Neural-network predictions for known or invented materials

ML-DFT (r2SCAN) predicts that EuV2S6 (P-31m) has an E_f of -1.2 eV/atom.
ML-r2SCAN+U predicts that Bi2CoPdO6 (P21/c) (remark: without LO-TO splitting) has a highest phonon wavenumber at q = 0 (without LO–TO splitting) of 566 cm^-1.
ML-r2SCAN+rVV10 with HSE06 band edges predicts that monolayer α-In2Se3 (octahedral In down) on NbS2 (remark: this method failed a lab check) has an electron barrier height of 0.7 eV.
ML-r2SCAN+rVV10 gives a Li3NbO4 (100)/BaTe (100) junction (remark: this method failed a lab check) an interfacial work of separation of 0.5 J/m2.
ML-r2SCAN+rVV10 predicts that a-SiTiAlON (21.9 at.% Si, 12.9 at.% Ti, 4.3 at.% Al, 30.4 at.% O and 30.4 at.% N) (remark: a learned potential made the glass) has a ΔEf of -2.1 eV/atom.
ML-DFT (r2SCAN) predicts that Li6ZnS4 (P63mc) has a bulk elastic modulus of 43 GPa.
ML-r2SCAN with HSE06 band edges predicts that V_O in CaCO3 (R-3c) (remark: further charges may be stable) has a donor level (0/+) above Ev of 2.7 eV.
ML-r2SCAN with HSE06's shift predicts that a-Te-Ge-Si-Se (32 at.% Ge, 10 at.% Si and 6 at.% Se, balance Te) (remark: a learned potential made the glass; this method failed a lab check) has an estimated Tauc-plot optical bandgap of 0.6 eV.
ML-r2SCAN with hybrid band edges predicts that a 1L-WSe2 channel with an amorphous TaYO4 dielectric (remark: a learned potential made the glass; this method failed a lab check) has a conduction-band offset ΔEc (insulator relative to the semiconductor) of 1.4 eV.
ML-RPBE predicts that the (101) surface of Pd3Pt4Al (I4/mmm) has a DFT (RPBE) adsorption energy for N* of 0.6 eV.
ML-HSE06 with spin–orbit coupling predicts that an In0.4375Al0.5625As/Al0.6875Ga0.3125As0.3125Sb0.6875 heterostructure, (001) orientation, at the in-plane lattice constant of InP (remark: this method failed a lab check) has a ΔEc (second layer relative to the first layer) of 0.4 eV.
ML-DD-RSH-CAM predicts that Li_Ca in CaGeO3 (P-1) (remark: further charges may be stable) has a donor level (0/+) above Ev of 2.3 eV.
ML-DFT (r2SCAN) gives Rb2K4Zn2O5 (C2/m) (remark: without LO-TO splitting) a highest phonon wavenumber at q = 0 (without LO–TO splitting) of 576 cm^-1.
ML-r2SCAN with HSE06 band edges gives V_Si in SrInSiH (P3m1) (remark: further charges may be stable) a donor level (0/+) above Ev of 0.3 eV.
ML-r2SCAN+rVV10 predicts that the (111) surface of Ca2BiNbO6 (Cmc21) has an E_surf of 0.9 J/m2.
ML-r2SCAN with HSE06 band edges predicts that a vanadium dopant on an Y site in Y2(CN2)3 (R-3c) (remark: further charges may be stable) has an acceptor ionization energy (−/0) of 3.4 eV.
ML-DD-r2SCANH predicts that NdNbO4 (P21/c) (remark: 4f levels left out) has an estimated Eg of 5.6 eV.
ML-r2SCAN+rVV10 with HSE06 band edges predicts that the cubic ZnS (100)/NaF (100) interface has a ΔEv (film relative to the substrate) of 4.1 eV.
ML-r2SCAN with HSE06 band edges gives Ni3Sn4 on N-terminated diamond(111) (remark: this method failed a lab check) an electron barrier height of 0.7 eV.
ML-HSE06 with spin–orbit coupling predicts that an Al0.125Ga0.875As/GaAs0.625P0.375 heterostructure, (001) orientation, at the in-plane lattice constant of GaAs (remark: this method failed a lab check) has a ΔEv (first layer relative to the second layer) of 0.0 eV.
ML-r2SCAN+rVV10 predicts that Ca7Ti6Nb2O24 (R32) has an effective mass of electrons of 1.2 m0.
ML-r2SCAN+rVV10 on a learned potential's paths predicts that vacancy-mediated Sc self-diffusion in InSc3Sb4 (P-43m) (ion charge: 3, path: the easiest) has a migration energy barrier of 0.9 eV.
an ML model of the study of adsorption in HSE06+D4 (starting from r2SCAN's structures) gives the (011) surface of ZrAg3Si (Cmcm) a HCOO adsorption energy (HSE06+D4) of -2.7 eV.
ML-r2SCAN+rVV10 predicts that the (10-1) surface of SrCuFeO4 (C2/m) has an ionization potential (IP) of 5.1 eV.
ML-DFT (r2SCAN) gives KAlTiO4 (P31c) an effective mass of electrons of 4 m0.
ML-DFT (r2SCAN) gives Rb2K4Te (P-6m2) an estimated Eg of 0.0 eV.
ML-DFT (r2SCAN) predicts that KBO2 (R-3c) (temperature: 300) has a direction-averaged phonon thermal conductivity of the isotopically pure crystal at 300 K from the Boltzmann transport equation with r2SCAN of 0.9 W/m-K.
ML-r2SCAN+rVV10 gives Ge26H20Mn2N4O12P2 (P-1) an E_f of -0.5 eV/atom.
ML-DFT (r2SCAN) gives a CaAl2/ZnTe (110) Schottky contact an interface energy per unit area of -0.4 J/m2.
ML-DFT (r2SCAN) gives Si3Y on an amorphous HfO2 substrate (remark: a learned potential made the glass) a work of adhesion Wad for rigid separation of 2.0 J/m2.
ML-r2SCAN+rVV10 predicts that Cs4Ag6Te5 (P31m) (remark: without LO-TO splitting) has a highest phonon wavenumber at q = 0 (without LO–TO splitting) of 167 cm^-1.
ML-DD-RSH-CAM with spin-orbit coupling predicts that CuTaSe3 (R3c) has an estimated Eg of 0.8 eV.